Machine-learning estimates, not calculations

| formula | case | theory | remark | location of ε(0/-1) above the valence band edge [eV] |
|---|---|---|---|---|
| monoclinic HfO2 | Mg_Hf-Re_Hf complex | ML-HSE06 | shallow levels aren't counted | 3.07 |